Machine-learning estimates, not calculations

Task: estimate the estimated r2SCAN+rVV10 result for the NaYS2(0001) [R-3m]/Li2CeP2(0001) [P-3m1] interface.
Answer: work of interfacial separation 0.78 J/m^2

Q: What does estimated r2SCAN+rVV10 give for the Ti2GaC(0001) [P6_3/mmc]/RuO2(100) [P4_2/mnm] interface?
A: The work of interfacial separation is 5.49 J/m^2.

Task: estimate the estimated r2SCAN+rVV10 result for the NbN(10-10) [P-6m2]/ZrCoBi(110) [F-43m] interface (remark: this method failed a lab check: work of separation).
Answer: work of interfacial separation 2.33 J/m^2

Q: What does estimated r2SCAN+rVV10 give for the PdAs2(100) [Pa-3]/AlB2(10-12) [P6/mmm] interface?
A: The work of interfacial separation is 2.08 J/m^2.

Q: What does estimated r2SCAN+rVV10 give for the TiC(100) [Fm-3m]/NbRu(111) [P4/mmm] interface?
A: The work of interfacial separation is 3.49 J/m^2.

Task: estimate the estimated r2SCAN+rVV10 result for the SrSn(111) [Cmcm]/WP2(010) [Cmc2_1] interface.
Answer: work of interfacial separation 1.32 J/m^2

Q: What does estimated r2SCAN+rVV10 give for the AgScO2(01-12) [R-3m]/Li3As(10-10) [P6_3/mmc] interface?
A: The work of interfacial separation is 0.71 J/m^2.

Q: What does estimated r2SCAN+rVV10 give for Pm-3m LaCd(110) on Pnma SrZnO2(001) (remark: this method failed a lab check: work of separation)?
A: The work of interfacial separation is 1.63 J/m^2.

Q: What does estimated r2SCAN+rVV10 give for the TaMoN(001) [P4/nmm]/Zr(10-11) [P6_3/mmc] interface?
A: The work of interfacial separation is 3.44 J/m^2.

Task: estimate the estimated r2SCAN+rVV10 result for Pm-3m TiRu(111) on P63/mmc InGaO3(0001) (remark: this method failed a lab check: work of separation).
Answer: work of interfacial separation 2.61 J/m^2

Task: estimate the estimated r2SCAN+rVV10 result for the MoS2(0001) [P6_3/mmc]/BaMoO4(101) [I4_1/a] interface.
Answer: work of interfacial separation 0.32 J/m^2

Task: estimate the estimated r2SCAN+rVV10 result for the Nb2GaC(0001) [P6_3/mmc]/ZrAl3(101) [I4/mmm] interface.
Answer: work of interfacial separation 3.85 J/m^2

Task: estimate the estimated r2SCAN+rVV10 result for the Co2FeSi(100) [Fm-3m]/Cr3Si(100) [Pm-3n] interface.
Answer: work of interfacial separation 5.32 J/m^2

Task: estimate the estimated r2SCAN+rVV10 result for the Pb(100) [Fm-3m]/TaRu(110) [P4/mmm] interface.
Answer: work of interfacial separation 2.41 J/m^2

Task: estimate the estimated r2SCAN+rVV10 result for the Ti3SiC2(0001) [P6_3/mmc]/V3Sb(100) [Pm-3n] interface.
Answer: work of interfacial separation 4.1 J/m^2

Task: estimate the estimated r2SCAN+rVV10 result for the PdCu3(110) [Pm-3m]/DyH2(110) [Fm-3m] interface.
Answer: work of interfacial separation 2.8 J/m^2